* In60C24H16 glass (density 2.440 g/cm³): ML-r2SCAN+rVV10 (remark: a learned potential made the glass) Young's modulus 89 GPa
* P-4m2 Ga2AsP(001) [zincblende (100)] on Fm-3m CaSe(100): ML-r2SCAN+rVV10 (remark: this method failed a lab check) work of separation 0.67 J/m²
* hexagonal Zr18In4Sn2N3 (No. 189): ML-r²SCAN bulk modulus 120 GPa
* film of SiC(110) (F-43m) on BaAgP(10-10): ML-r2SCAN+rVV10 with HSE06 band edges valence offset (film less substrate) -1.60 eV
* triclinic Tl2AlS3(111) (No. 2): ML-r²SCAN surface energy 0.14 J/m²
* tetragonal DyTi9Cu9Sb13 (No. 123), neutral point defect V_Ti, Ti-rich: ML-r2SCAN+rVV10 formation energy 1.13 eV
* Li4AlNiSnSb3O12 (C2): ML-HSE06 predicted band gap 2.81 eV
* Pm-3m YZn(111) on Pnma SrRuO3(010): ML-r2SCAN+rVV10 (remark: this method failed a lab check) work of separation 5.57 J/m²